Rough figures, taken from calculations and perturbed at random

Compound & Space group & Case & Functional & Remark & Result \\
\hline
cubic Y2O3 & Ia-3 & nearest-neighbor pair of a H interstitial and Al substituting for Y & approximate HSE06 & - & neutral binding energy 0.25 eV \\
Hf0.5Zr0.5O2 in hafnia's polar orthorhombic form, with Hf and Zr in alternate (001) planes & - & complex of Al substituting for Zr and Si at a Hf site & approximate HSE06 & - & 0/-1 thermodynamic level (from VBM) 1.01 eV \\
zinc-blende SiGe & - & V_Ge-V_Ge pair, an ordered alloy & approximate HSE06 & v_Ge–v_Ge(0) can rearrange into a lower defect; v_Ge(0) can rearrange into a lower defect & binding energy (positive if they attract) (v_Ge(0) + v_Ge(0) → v_Ge–v_Ge(0)) 1.5 eV \\
wurtzite AlN & - & Ge on Al's site next to Hf on Al's site & approximate HSE06 & - & binding energy (positive if they attract) (Ge_Al(-1) + Hf_Al(-1) → Ge_Al–Hf_Al(-2)) 1.43 eV \\
ZnS & - & substitutional Cl on the S sublattice diffusing with a S vacancy [+1], zinc-blende & approximate r2SCAN & - & energy barrier for diffusion (excluding formation) (in all three dimensions) 3.16 eV \\
α-Al2O3 & - & complex of Zn on the Al sublattice and the Zn_Al substitutional defect at nearest-neighbour separation & approximate HSE06 & - & complex binding energy for total charge +2 -0.19 eV \\
4H-SiC & - & nearest-neighbour configuration of a single Cl atom replacing C and the P-on-Si substitution & approximate HSE06 & - & transition level for 0/-1 relative to the VBM 3.14 eV \\
NiSi2 & Fm-3m & vacancy-mediated Mo_Ni (V_Ni partner), fluorite-type & approximate r2SCAN & In r2SCAN the search met a form with two or more host atoms on other elements' sites, 2.7 eV under the path's top; The r2SCAN search in 96 sites also met a path whose top is at only about 2.5 eV & hopping barrier for long-range diffusion (in all three dimensions) 3.21 eV \\
zinc-blende GaAs & F-43m & Zn_Ga-H_i complex & approximate HSE06 & - & neutral binding energy 2.13 eV \\
CuAu-I ordered InGaAs2 & P-4m2 & vacant In site in the first coordination shell of Te occupying one As site, an ordered alloy & approximate HSE06 & - & ε(0/-1) referenced to the valence band edge -0.21 eV \\
monoclinic HfO2 & P21/c & S on O's site next to Ti on Hf's site & approximate HSE06 & - & binding energy at E_F = mid-gap 0.33 eV \\
diamond cubic Si & Fd-3m & As_Si substitution next to an In_Si substitution & approximate HSE06 & - & binding energy with pair and constituents neutral 1.54 eV \\
Sc2O3 & Ia-3 & +4 state of Ti(i), bixbyite & approximate r2SCAN & r2SCAN's barrier changed by -0.44 eV from the smaller supercell to the larger, so it may not be converged in the cell's size; In r2SCAN a form with the displaced host atom further from the guest, or the host further rearranged, lies up to 0.1 eV below the lowest compact form & migration barrier (in all three dimensions) 2.1 eV \\
HfSiO4 & I41/amd & vacancy of Hf next to interstitial H & approximate HSE06 & v_Hf–H_i(-5) may not be converged; v_Hf(-4) may not be converged & pair binding energy (v_Hf(-4) + H_i(-1) → v_Hf–H_i(-5)) -0.71 eV \\
Ti & P63/mmc & interstitially diffusing C, hcp & approximate r2SCAN & - & migration energy (within the (0 0 1) plane) 1.94 eV \\
BN & F-43m & Cl interstitial in charge state -1, zinc-blende & approximate r2SCAN & The final single points moved r2SCAN's barrier by +0.13 eV, so it depends on the k-points, or on which electronic state a run finds; At the highest saddle the closed shell isn't the lowest electronic state; If the spin changes on the way, to 2 unpaired electrons, the barrier in r2SCAN in the smaller cell could be as low as 2.69 eV & diffusion barrier (in all three dimensions) 2.71 eV \\